formula & symmetry & functional & sunlight absorbed by an opaque piece [%] \\
\hline
SrMgCu & P4/nmm & ML-r²SCAN & 26.4 \\
CuPdSi (copper palladium silicide) & Fmmm & ML-r²SCAN & 38.6 \\